Surrogate-model predictions

When TmTl(100) [Pm3̄m]/ZrMo₂(100) [Fd3̄m] is calculated with estimated r²SCAN+rVV10, the work per unit area to separate the interface into two free surfaces is 3.53 J/m^2.